Surrogate-model predictions

Task: estimate the surrogate HSE06 result for a complex of Al replacing a Sc atom and the O vacancy in cubic Sc2O3 (Ia-3).
Answer: stabilization energy of the pair in Al_Sc(0) + v_O(+1) → Al_Sc–v_O(+1) 0.27 eV

Q: What does ML-predicted HSE06 give for Ga on Al's site next to N on O's site in alpha-Al2O3?
A: The binding energy in the neutral charge state is 0.15 eV.

Task: estimate the ML-HSE06 result for the Br_Si-Mn_i complex in zinc-blende SiGe (F-43m) (an ordered alloy).
Answer: binding energy of the +1 complex 0.93 eV

Task: estimate the ML-estimated HSE06 result for a complex of As substituting for Si and Ge in place of one Si atom in diamond cubic Si.
Answer: binding energy, neutral complex from neutral partners -0.01 eV